compound, method, free energy change per solute atom on segregation from the bulk to grain boundaries [eV]
Ta alloyed with W (T = 600 K), ML-r2SCAN, -0.13
Ni alloyed with Mo (T = 550 K), ML-r2SCAN, -0.28
Al alloyed with B (T = 400 K), ML-r2SCAN, -0.88
S in Al at 700 K, ML-r2SCAN, -1.04
Al alloyed with Y (T = 900 K), ML-r2SCAN, -0.90
Se in Cu at 750 K, ML-r2SCAN, -0.79
Au alloyed with Hg (T = 600 K), ML-r2SCAN, -0.26
Ag alloyed with In (T = 600 K), ML-r2SCAN, -0.12